Estimates, from a fitted model

# ML-estimated linear thermal expansion coefficient [10⁻⁶/K]; ML-estimated modulus of rigidity [gigapascals]; ML-estimated volume modulus [GPa]; ML-estimated melting point [K]
Ho₂Ir₄O₁₁ = 6.3 69 201 1800
CGe₂In = 8.8 48.1 86 930
Ca₂FeH₆ (calcium iron hydride) = 15.8 47.8 62 1400
Al₃Ca₄DyO₁₀ = 7.6 60 120 2000
Al₄Mo = 10.9 85 118 1600
AlCrNd₂O₁₀Zr₂ = 8.3 87 172 2200
Mo4Tb2Al3C2.82N0.18 = 8.1 91 156 2000
Sr₃N₂ (strontium nitride) = 15.6 27.1 61 1500
Hf54C17 = 6.0 73 144 2600
CrHMn₂Se₄ = 12.4 22.0 46.2 1200
Br₂Cl₁₂Ni = 34.6 5.1 8.8 270
Al₀.₃Sc₀.₇N = 8.0 146 201 2500
Na2Li5La3S8 = 19.4 28.8 46.0 1400
orthorhombic CuMnO₄Si [#62] = 8.3 49.0 122 1400
Pt₀.₇Rh₀.₃ = 9.0 90 271 1900
K₂Ni₂O₆Te = 20.2 33.1 69 1600
Mo₀.₉₈W₀.₀₂ = 5.2 129 268 2800
Li₀.₈Mg₀.₂ = 41.1 5.4 14.8 490
Li12Sn4P3 = 24.0 25.1 32.0 1000
Fe₁.₉₆Cr₀.₀₄N₀.₉₁ = 19.1 78 188 1400
Bi₃GaO₆ = 11.2 36.4 76 1200
Ti2AlC0.9N0.1 = 8.3 115 145 2300
Fe₄.₈Mo₈.₂ = 9.0 98 253 1900
Br₇Hg₃Sn = 36.3 6.8 14.4 510
Br₂Ce₂O₁₇W₇ = 7.5 51 109 1800
tetragonal Ca₁.₆Ba₀.₄NiN₂ [#139] = 16.2 40.5 74 1600
Eu₀.₉₉Ni₀.₀₁O₀.₉₆ = 15.8 57 109 2400
AlC₄SiTa₆ = 7.7 132 244 2700
Cu₄Ge₂Hf₃ = 11.0 74 141 1700
Zr₀.₉Si₀.₁S₂ = 12.2 24.3 42.9 1500
CdN₂Sr₂ = 13.8 36.3 67 1400
Nb₀.₉₉Fe₁.₀₁H₁.₇ = 10.5 91 187 1300